# A fitted model's guesses for materials that may not exist (not calculations)

Formula	Method	Remark	Result
melt-quenched amorphous Sn23.7Si7.1In3O66.2	ML-r2SCAN with HSE06's shift	a learned potential made the glass; this method failed a lab check	predicted Tauc gap energy ET 2.67 eV
amorphous Si68Te32	ML-r2SCAN+rVV10	a learned potential made the glass	elastic modulus (E) 47.9 GPa